Task: estimate the ML-r²SCAN with HSE06 band edges result for N on In's site in Al7InN8 (space group Cm) (in the growth that favours it most) (remark: further charges may be stable).
Answer: charge-state +1 formation energy (E_F at the VB maximum) 5.91 eV

Task: estimate the ML-r²SCAN with HSE06 band edges result for an O interstitial in calcium monoaluminate (space group P2_1/c, #14) (under the most favorable growth conditions for the defect) (remark: further charges may be stable).
Answer: charge-state +1 formation energy (E_F at the VB maximum) 1.46 eV

Task: estimate the ML-r²SCAN with HSE06 band edges result for Pd at an interstitial site in Mg4Ta2O9 (space group P2_1/c, #14) (under the most favorable growth conditions for the defect) (remark: further charges may be stable).
Answer: charge-state +1 formation energy (E_F at the VB maximum) 1.27 eV

Task: estimate the ML-r²SCAN with HSE06 band edges result for a Cl-for-O substitution in MgSrO2 (space group Cm, #8) (under the most favorable growth conditions for the defect) (remark: further charges may be stable).
Answer: charge-state +1 formation energy (E_F at the VB maximum) -2.23 eV

Q: What does ML-r²SCAN+rVV10 with HSE06 band edges give for antisite O on the Bi sublattice in Bi4Au2Se6O3 (space group P-1, #2) (under the most favorable growth conditions for the defect) (remark: further charges may be stable)?
A: The charge-state +1 formation energy (E_F at the VB maximum) is 2.45 eV.

Task: estimate the ML-r²SCAN with HSE06 band edges result for an O interstitial in zirconium oxide (space group Pnma, #62) (under the most favorable growth conditions for the defect) (remark: further charges may be stable).
Answer: charge-state +1 formation energy (E_F at the VB maximum) 2.32 eV

Task: estimate the ML-r²SCAN+rVV10 with HSE06 band edges result for H at an interstitial site in CsAg5Te3 (space group P4_2/mnm, #136) (under the most favorable growth conditions for the defect) (remark: further charges may be stable).
Answer: charge-state +1 formation energy (E_F at the VB maximum) 1.37 eV

Q: What does ML-r²SCAN with HSE06 band edges give for a F-for-S substitution in barium copper tin sulfide (space group P3_121, #152) (under the most favorable growth conditions for the defect) (remark: further charges may be stable)?
A: The charge-state +1 formation energy (E_F at the VB maximum) is 0.86 eV.

Q: What does ML-r²SCAN with HSE06 band edges give for Si on Al's site in MgAl2C2 (space group P-3m1) (in the growth that favours it most) (remark: further charges may be stable)?
A: The charge-state +1 formation energy (E_F at the VB maximum) is -0.59 eV.

Q: What does ML-r²SCAN with HSE06 band edges give for In on Se's site in SeTa2O6 (space group C2/c) (in the growth that favours it most) (remark: further charges may be stable)?
A: The charge-state +1 formation energy (E_F at the VB maximum) is 0.12 eV.

Task: estimate the ML-r²SCAN with HSE06 band edges result for an Al-for-Zr substitution in ordered Hf0.75Zr0.25O2 (space group P-1, #2) (under the most favorable growth conditions for the defect) (remark: further charges may be stable).
Answer: charge-state +1 formation energy (E_F at the VB maximum) 1.88 eV

Task: estimate the ML-r²SCAN with HSE06 band edges result for an O interstitial in C18H16ClNO (space group P2_1, #4) (under the most favorable growth conditions for the defect) (remark: further charges may be stable).
Answer: charge-state +1 formation energy (E_F at the VB maximum) 1.28 eV

Task: estimate the ML-r²SCAN with HSE06 band edges result for a N-for-O substitution in SrCa2O3 (space group P-3m1, #164) (under the most favorable growth conditions for the defect) (remark: further charges may be stable).
Answer: charge-state +1 formation energy (E_F at the VB maximum) 0.06 eV

Q: What does ML-r²SCAN with HSE06 band edges give for Si vacancy in CdSiSbP (space group Cc) (in the growth that favours it most) (remark: further charges may be stable)?
A: The charge-state +1 formation energy (E_F at the VB maximum) is 1.80 eV.

Q: What does ML-r²SCAN with HSE06 band edges give for antisite Sn on the Be sublattice in Ag2BeSnSe4 (space group I-4, #82) (under the most favorable growth conditions for the defect) (remark: further charges may be stable)?
A: The charge-state +1 formation energy (E_F at the VB maximum) is 0.51 eV.

Task: estimate the ML-r²SCAN with HSE06 band edges result for a Sn-for-In substitution in copper indium disulfide (space group P-4m2, #115) (under the most favorable growth conditions for the defect) (remark: further charges may be stable).
Answer: charge-state +1 formation energy (E_F at the VB maximum) -0.31 eV

Task: estimate the ML-r²SCAN with HSE06 band edges result for H at an interstitial site in LiBeN (space group P2_1/c, #14) (under the most favorable growth conditions for the defect) (remark: further charges may be stable).
Answer: charge-state +1 formation energy (E_F at the VB maximum) -0.45 eV

Q: What does ML-r²SCAN with HSE06 band edges give for Zr on Ga's site in GaCuOSe (space group P4/nmm) (in the growth that favours it most) (remark: further charges may be stable)?
A: The charge-state +1 formation energy (E_F at the VB maximum) is 1.32 eV.

Q: What does ML-r²SCAN with HSE06 band edges give for a missing Y atom in MgY2O4 (space group Cmcm, #63) (under the most favorable growth conditions for the defect) (remark: further charges may be stable)?
A: The charge-state +1 formation energy (E_F at the VB maximum) is 3.91 eV.

Task: estimate the ML-r²SCAN+rVV10 with HSE06 band edges result for antisite Si on the Ga sublattice in Ba2GaSiN (space group P2_1/m, #11) (under the most favorable growth conditions for the defect) (remark: further charges may be stable).
Answer: charge-state +1 formation energy (E_F at the VB maximum) 0.58 eV

Task: estimate the ML-r²SCAN with HSE06 band edges result for interstitial H in Sr3MoN4 (space group Pbca) (in the growth that favours it most) (remark: further charges may be stable).
Answer: charge-state +1 formation energy (E_F at the VB maximum) -1.05 eV

Q: What does ML-r²SCAN with HSE06 band edges give for F on Se's site in SnB2Se6 (space group Cmce) (in the growth that favours it most) (remark: further charges may be stable)?
A: The charge-state +1 formation energy (E_F at the VB maximum) is 0.72 eV.

Q: What does ML-r²SCAN with HSE06 band edges give for an Al-for-Sn substitution in TiSnO4 (space group I4_1md, #109) (under the most favorable growth conditions for the defect) (remark: further charges may be stable)?
A: The charge-state +1 formation energy (E_F at the VB maximum) is 1.39 eV.

Task: estimate the ML-r²SCAN+rVV10 with HSE06 band edges result for antisite In on the S sublattice in Li4Cr3InS8 (space group R-3, #148) (under the most favorable growth conditions for the defect) (remark: further charges may be stable).
Answer: charge-state +1 formation energy (E_F at the VB maximum) 1.60 eV

Task: estimate the ML-r²SCAN with HSE06 band edges result for K vacancy in K4WO5 (space group P-1) (in the growth that favours it most) (remark: further charges may be stable).
Answer: charge-state +1 formation energy (E_F at the VB maximum) 0.88 eV

Q: What does ML-r²SCAN with HSE06 band edges give for a F-for-O substitution in TbBi2O4Br (space group P4/mmm, #123) (under the most favorable growth conditions for the defect) (remark: further charges may be stable)?
A: The charge-state +1 formation energy (E_F at the VB maximum) is -1.77 eV.

Q: What does ML-r²SCAN with HSE06 band edges give for a F-for-S substitution in CuHg2InS4 (space group Pmn2_1, #31) (under the most favorable growth conditions for the defect) (remark: further charges may be stable)?
A: The charge-state +1 formation energy (E_F at the VB maximum) is 0.26 eV.

Q: What does ML-r²SCAN+rVV10 with HSE06 band edges give for a Li-for-Hg substitution in HgCd2Se2S (space group Cmc2_1, #36) (under the most favorable growth conditions for the defect) (remark: further charges may be stable)?
A: The charge-state +1 formation energy (E_F at the VB maximum) is 1.15 eV.

Q: What does ML-r²SCAN with HSE06 band edges give for a W-for-Al substitution in aluminium nitride (space group P6_3mc, #186) (under the most favorable growth conditions for the defect) (remark: further charges may be stable)?
A: The charge-state +1 formation energy (E_F at the VB maximum) is 0.31 eV.

Task: estimate the ML-r²SCAN with HSE06 band edges result for a Fe-for-Zn substitution in BaZn2O3 (space group Immm, #71) (under the most favorable growth conditions for the defect) (remark: further charges may be stable).
Answer: charge-state +1 formation energy (E_F at the VB maximum) -1.89 eV

Q: What does ML-r²SCAN+rVV10 with HSE06 band edges give for a vanadium-for-Al substitution in ordered Ga0.5Al0.5Sb (space group P-4m2, #115) (under the most favorable growth conditions for the defect) (remark: further charges may be stable)?
A: The charge-state +1 formation energy (E_F at the VB maximum) is 1.60 eV.

Q: What does ML-r²SCAN with HSE06 band edges give for a Hf-for-La substitution in lanthanum(III) oxide (space group Pnma, #62) (under the most favorable growth conditions for the defect) (remark: further charges may be stable)?
A: The charge-state +1 formation energy (E_F at the VB maximum) is -2.42 eV.